| compound | space group | case | method | surface energy [J/m2] |
|---|---|---|---|---|
| Hg2TeI3 | P21/c | (10-1) surface | ML-r²SCAN | 0.10 |
| CdBrF | P212121, no. 19 | (011) surface plane | ML-r²SCAN | 0.26 |
| CaNi2TeO6 | R3, no. 146 | (02-21) surface plane | ML-r2SCAN+U | 1.30 |
| Hf2Sn | Cmmm, no. 65 | (101) surface plane | ML-r²SCAN | 1.53 |
| Ca2Ir4InGe3 | P-6m2, no. 187 | (10-12) surface plane | ML-r²SCAN | 1.29 |
| Pr2Ir3Al | R-3m, no. 166 | (20-25) surface plane | ML-r²SCAN | 1.58 |
| LiBeAs | P4/nmm | (101) surface | ML-r²SCAN | 0.48 |
| Ta3SiPt2 | P63/mmc, no. 194 | (10-11) surface plane | ML-r²SCAN | 2.32 |
| CuMgV2O7 | R3, no. 146 | (0001) surface plane | ML-r2SCAN+U | 0.64 |
| Ba3Gd2O6 | I4/mmm, no. 139 | (100) surface plane | ML-r2SCAN+rVV10 | 0.82 |
| Sr3Rh4Ga2 | C2/m, no. 12 | (31-1) surface plane | ML-r²SCAN | 0.93 |
| Sb2TeSe2 | P-3m1, no. 164 | (0001) surface plane | ML-r2SCAN+rVV10 | 0.15 |